Crystal; Symmetry; System; Method; Remark; Result
amorphous Al58Si26K16 oxide; -; -; ML-r2SCAN with HSE06's shift; "a learned potential made the glass; this method failed a lab check"; estimated E_Tauc 5.8 eV
Co15Ni8B6; Fm-3m, cubic; neutral missing cobalt atom (VCo), Co-rich limit; ML-r²SCAN; -; E_form 1.2 eV
BaBSbO5; P3_121, trigonal; -; ML-HSE06; -; high-frequency dielectric constant ε∞ 3.1
AuCsSe2; P42/m; at 300 K; ML-r2SCAN+rVV10; -; kL (no isotope scattering) 1.8 W/(m K)
LiEuB3S6; Cc, monoclinic; -; ML-r2SCAN and r2SCAN+rVV10; -; static dielectric constant κ 7
W7O; R-3m, rhombohedral; (10-14) slab; ML-GGA-PBEsol; -; work function Φ 4.4 eV
ZnGaAsS; C2/c, monoclinic; -; ML-r2SCAN+rVV10; without LO-TO splitting; maximum zone-center phonon frequency (no LO-TO splitting) 337 cm⁻¹
CuYO2; R-3m, rhombohedral; copper-on-yttrium antisite defect (CuY); ML-HSE06; further charges may be stable; acceptor ionization energy (0/-1) 0.7 eV
Al3In3Ga2CoNi2Ag7; P-62m; -; ML-r²SCAN; -; estimated band-gap energy 0.0 eV
amorphous La0.8P0.2O1.7/ML MoS2 stack; -; -; ML-r2SCAN with hybrid band edges; "a learned potential made the glass; this method failed a lab check"; conduction band offset (La0.8P0.2O1.7 relative to MoS2) 3.9 eV
Sr2ScZn; I4/mmm, tetragonal; -; ML-r²SCAN; -; formation energy from the elements 0.0 eV per atom
Tb16AlP15; Im-3m, cubic; -; ML-GGA-PBEsol; -; modulus of elasticity in shear 58 GPa
melt-quenched amorphous indium-germanium-antimony-selenium (9 at.% In, 32 at.% Ge, 38 at.% Sb and 21 at.% Se); -; -; ML-r2SCAN+rVV10; a learned potential made the glass; E 39 GPa
TiFe2Ir; P4/mmm, tetragonal; -; ML-r²SCAN; -; ωp 4.0 eV
CaInAlF6; P312, trigonal; -; ML-r²SCAN; -; formation energy from the elements -3.4 eV per atom
KCd2AlTe4; I-42m, tetragonal; -; ML-r2SCAN+rVV10; without LO-TO splitting; maximum zone-center phonon frequency (no LO-TO splitting) 318 cm⁻¹
LiTlPdF6; P4_2nm, tetragonal; -; ML-r²SCAN; -; compression modulus 64 GPa
Ti(0001) on VN(001) (rock salt structure); -; -; ML-r2SCAN+rVV10; this method failed a lab check; work of separation 3.7 J m⁻²
Sc2SiO5; C2/c, monoclinic; -; ML-r2SCANh; -; high-frequency dielectric constant ε∞ 3.4
Tl3TaSe4; I-43m, cubic; neutral missing selenium atom (VSe), Se-rich limit; ML-r²SCAN; -; E_form 3.3 eV
Bi(01-12)–ML MoS2 interface; -; -; ML-r2SCAN+rVV10; -; unrelaxed work of adhesion 0.4 J m⁻²
Cu(XeF2)(BF4)2; P-1, triclinic; -; ML-r2SCAN+rVV10; -; average electron effective mass 31 m_0
SrAg5(11-21) [P6/mmm]/In(101) [I4/mmm] interface; -; -; ML-r2SCAN+rVV10; this method failed a lab check; work of separation 1.5 J m⁻²
monolayer PtSe2 on Zr(0001); -; -; ML-r2SCAN+rVV10; -; unrelaxed work of adhesion 3.2 J m⁻²